Estimated by a model fitted to DFT

W(100) (Im-3m) on top of rhombohedral KLaS<sub>2</sub>(10-14) was studied in ML-r²SCAN+rVV10 (remark: this method failed a lab check: work of separation), where its work of interfacial separation equals 1.5 J m⁻².
cubic SrMg(110) on top of orthorhombic SrNbO<sub>3</sub>(010) was studied in ML-r²SCAN+rVV10, where its work of interfacial separation equals 1.4 J m⁻².
Within ML-r²SCAN+rVV10, cubic TiTc(110) on top of TiO<sub>2</sub>(100) (P4<sub>2</sub>/mnm) (remark: this method failed a lab check: work of separation) is found to have a work of interfacial separation of 2.1 J m⁻².
Within ML-r²SCAN+rVV10, cubic TiIr<sub>3</sub>(100) on top of cubic LuIr<sub>2</sub>(100) is found to have a work of interfacial separation of 5.2 J m⁻².
Zn(0001) deposited on Ca-terminated CaZrO<sub>3</sub>(010) was studied in ML-r²SCAN+rVV10 (remark: this method failed a lab check: a work of adhesion's change between two substrates), where its work of separation (WoS) equals 0.9 J m⁻².
F-43m InSb(111)A on P-421m BaTe3(101) was studied in ML-r²SCAN+rVV10, where its work of interfacial separation equals 0.5 J m⁻².
C2/c Cu6Sn5(001) on Pm-3m TmAu(110) was studied in ML-r²SCAN+rVV10, where its work of interfacial separation equals 2.2 J m⁻².
hexagonal Ni<sub>3</sub>N(10-11) on top of orthorhombic NiSi(001) was studied in ML-r²SCAN+rVV10, where its work of interfacial separation equals 4.3 J m⁻².